Surrogate-model predictions

Formula & Symmetry & Case & Functional & Remark & Result \\
\hline
α-quartz SiO2 & - & aluminum substituting for silicon paired with a missing silicon atom & ML-predicted HSE06 & shallow levels aren't counted & E(0/-1) − E_VBM 2.16 eV \\
SnO & P4/nmm & vacancy-mediated S diffusion, tetragonal, on O's site, paired with a vacancy of O, charge +2 & ML-r2SCAN & - & migration barrier 1.47 eV \\
wurtzite ZnO & P63mc & single La atom replacing Zn next to one N atom in place of a host O atom & ML-estimated HSE06 & shallow levels aren't counted & transition level for +3/+1 relative to the VBM 0.07 eV \\
bixbyite In2O3 & - & Al on In's site next to Sc on In's site & ML-estimated HSE06 & - & binding energy of the pair in charge state 0 -0.02 eV \\
wurtzite AlN & - & Te-on-N substitution complexed with interstitial vanadium & ML-estimated HSE & - & pair binding energy (Te$_{\mathrm{N}}^{+1}$ + vanadium$_{\mathrm{i}}^{+2}$ -> (Te$_{\mathrm{N}}$-vanadium$_{\mathrm{i}}$)$^{+3}$, energy cost of separating the pair) -0.71 eV \\
GaAs & F-43m & vacancy-mediated Nb diffusion, zinc-blende, on Ga's site, paired with a vacancy of Ga, charge -1 & ML-estimated HSE06 & - & diffusion barrier 2.17 eV \\
4H-SiC & P63mc & In on Si's site next to interstitial vanadium (V, which isn't a vacancy) & surrogate DFT-HSE06 & shallow levels aren't counted & (2+/1+) defect level above the top of the valence band 1.01 eV \\
alpha-quartz GeO2 & P3121 & one Ni atom in an interstitial position as a nearest neighbour of a single H interstitial & ML-HSE06 & shallow levels aren't counted & transition level for +1/-1 relative to the VBM 4.67 eV \\